Predictions of a model fitted to DFT for possibly hypothetical materials.

ML-r2SCAN+rVV10 run on hexagonal LaNaSb (#194) finished: incompressibility = 42 GPa
ML-DD-RSH-CAM run on BaLa2Sc2O7 (P42/mnm), Y on Ba's site (remark: further charges may be stable) finished: (+/0) defect level above the top of the valence band = 5.7 eV